Machine-learning estimates for real and hypothetical materials

We ran ML-r2SCAN+rVV10 on MnPTe4 in P2/m, monoclinic and found that its longitudinal sound velocity is 2.94 km/s. When K2NiO2 in I4/mmm is calculated with ML-r2SCAN+U, the longitudinal sound velocity is 4.41 km/s. When Ac2PbPd2 in P4/mbm, tetragonal is calculated with ML-DFT-r2SCAN, the longitudinal sound velocity is 3.14 km/s. We ran ML-DFT-r2SCAN on Ge4IrRu3Y2 in P-4m2, tetragonal and found that its longitudinal sound velocity is 5.24 km/s. When NbRhZn in F-43m, cubic is calculated with ML-DFT-r2SCAN, the longitudinal sound velocity is 5.22 km/s. When CuSr6Zn in C2/m, monoclinic is calculated with ML-DFT-r2SCAN, the longitudinal sound velocity is 2.95 km/s. We ran ML-r2SCAN+rVV10 on CuO5S2 in C2/c, monoclinic and found that its longitudinal sound velocity is 3.48 km/s. When Mn3PdAu4 in Pmmm is calculated with ML-DFT-r2SCAN, the longitudinal sound velocity is 3.81 km/s. When DyGe4La3Zn2 in P-43n, cubic is calculated with ML-DFT-r2SCAN, the longitudinal sound velocity is 4.24 km/s. When Hf6N5O in C2/m, monoclinic is calculated with ML-DFT-r2SCAN, the longitudinal sound velocity is 5.82 km/s. When Mn3Cr4Cu2Rh18 in C2/m is calculated with ML-DFT-r2SCAN, the longitudinal sound velocity is 5.75 km/s. When MgMnO12P4 in C2/c, monoclinic is calculated with ML-r2SCAN+U, the longitudinal sound velocity is 6.37 km/s. When H2Pa2SSe2Te in R3m, rhombohedral is calculated with ML-r2SCAN+rVV10, the longitudinal sound velocity is 3.17 km/s. When Cr4GeInO2Ti4 in I41md, tetragonal is calculated with ML-DFT-r2SCAN, the longitudinal sound velocity is 5.87 km/s. When GeS8Sr3Y3 in R-3m, rhombohedral is calculated with ML-DFT-r2SCAN, the longitudinal sound velocity is 5.34 km/s. We ran ML-DFT-r2SCAN on Ti2Al3Cu16Si3Au2 in P-6m2 and found that its longitudinal sound velocity is 5.31 km/s. When Nb5Ni4Rh8Ti10Y6 in Amm2, orthorhombic is calculated with ML-DFT-r2SCAN, the longitudinal sound velocity is 5.23 km/s. When GeW2O6 in P21/c is calculated with ML-DFT-r2SCAN, the longitudinal sound velocity is 6.48 km/s. When PdV in P213, cubic is calculated with ML-DFT-r2SCAN, the longitudinal sound velocity is 5.25 km/s. We ran ML-DFT-r2SCAN on La5Sn4Te in I4/mmm, tetragonal and found that its longitudinal sound velocity is 3.72 km/s. When BaMnNP in P4/nmm, tetragonal is calculated with ML-DFT-r2SCAN, the longitudinal sound velocity is 4.87 km/s. When AgHf2MnRh2Ti2 in P4/mmm, tetragonal is calculated with ML-DFT-r2SCAN, the longitudinal sound velocity is 4.74 km/s. We ran ML-DFT-r2SCAN on Mg6Sn2Ge in Immm and found that its longitudinal sound velocity is 5.40 km/s. We ran ML-DFT-r2SCAN on AgIrLu3O8Pd2 in P-6m2, hexagonal and found that its longitudinal sound velocity is 4.74 km/s.